Surrogate-model predictions

Within surrogate r²SCAN+rVV10, Pm-3m YbIn(110) on Pmmn Cu3Sn(001) is found to have a work of separation of 1.97 J/m².
Pnma Cr3C2(101) on P63/mmc Hf(0001) was studied in surrogate r²SCAN+rVV10, where its work of separation equals 5.07 J/m².